Machine-learning estimates, not calculations

diamond-cubic C in No. 227, diffusion of C-site Hf via C vacancies, 1+ charge state
functional: ML-estimated r2SCAN meta-GGA
migration barrier: 9.36 eV

monoclinic ZrO2 in No. 14, Li–P complex (Li_i–P_Zr)
functional: ML-estimated HSE06 hybrid DFT
pairing energy ((P_Zr–Li_i) (q = 0) formed from P_Zr (q = -1) + Li_i (q = +1), energy cost of separating the pair): 0.92 eV

3C-SiC in No. 216, interstitial In diffusion, neutral charge state
functional: ML-estimated r2SCAN meta-GGA
migration barrier: 1.75 eV

β-Ga2O3 in C2/m, C on O's site next to Ge on Ga's site
functional: ML-estimated HSE06 hybrid DFT
remark: shallow levels aren't counted
trap level Et − Ev (1+/0): 3.14 eV

wurtzite AlN in P63mc, C on N's site next to interstitial Al
functional: ML-estimated HSE06 hybrid DFT
pairing energy ((C_N–Al_i) (q = 0) formed from C_N (q = -1) + Al_i (q = +1), energy cost of separating the pair): 1.49 eV

zincblende Si0.5Ge0.5 in No. 216, Zn–Mg complex (Zn_Si–Mg_Si), ordered arrangement of the alloy atoms
functional: ML-estimated HSE06 hybrid DFT
remark: shallow levels aren't counted
trap level Et − Ev (1−/2−): 0.32 eV

diamond cubic Si in Fd-3m, Pt on Si's site next to interstitial Mn
functional: surrogate HSE06 hybrid DFT
pairing energy ((Pt_Si–Mn_i) (q = 0) formed from Pt_Si (q = -1) + Mn_i (q = +1), energy cost of separating the pair): 1.45 eV

bixbyite Y2O3 in No. 206, diffusion of O-site Cl via O vacancies, 3+ charge state
functional: ML-estimated HSE06 hybrid DFT
migration barrier: 1.74 eV

InP, interstitial Ru diffusion, 3+ charge state
functional: ML-predicted r2SCAN meta-GGA
migration barrier: 1.46 eV

alpha-Al2O3 in R-3c, Na on Al's site next to Re on Al's site
functional: ML-predicted HSE06 hybrid DFT
pairing energy (neutral pair from neutral constituents, energy cost of separating the pair): 7 eV

2H-MoS2 in No. 194, Cu–W complex (Cu_i–W_Mo)
functional: surrogate HSE06 hybrid DFT
pairing energy (neutral pair from neutral constituents, energy cost of separating the pair): 0 eV

zircon (ZrSiO4), vacancy–Sn complex (v_O–Sn_Si)
functional: ML-predicted HSE06 hybrid DFT
remark: shallow levels aren't counted
trap level Et − Ev (2+/0): 2.83 eV

α-quartz SiO2, P–Li complex (P_Si–Li_Si)
functional: ML-HSE06 hybrid DFT
pairing energy ((Li_Si–P_Si) (q = +2) formed from Li_Si (q = +1) + P_Si (q = +1), energy cost of separating the pair): 0.08 eV

m-HfO2, Co–Be complex (Co_i–Be_i)
functional: ML-HSE06 hybrid DFT
pairing energy ((Be_i–Co_i) (q = +3) formed from Be_i (q = +2) + Co_i (q = +1), energy cost of separating the pair): -0.21 eV

2H-WS2 in No. 194, Na–Li complex (Na_i–Li_W)
functional: surrogate HSE06 hybrid DFT
pairing energy (EF at the VBM, energy cost of separating the pair): 0.76 eV

bixbyite In2O3 in No. 206, interstitial W diffusion, 6+ charge state
functional: ML-HSE06 hybrid DFT
migration barrier: 1.74 eV